Estimated by a model fitted to DFT

Within ML-HSE06, the iodine-beryllium pair (I_O–Be_Ge) in rutile GeO2 is found to have a pairing energy (positive if bound) for (Be_Ge–I_O)^{4+} formed from Be_Ge^{+} + I_O^{3+} of 3.7 eV.

Within ML-HSE06, the hydrogen-beryllium pair (H_i–Be_Ga) in GaAs is found to have a pairing energy (positive if bound) for (Be_Ga–H_i)^{0} formed from Be_Ga^{-} + H_i^{+} of 0.74 eV.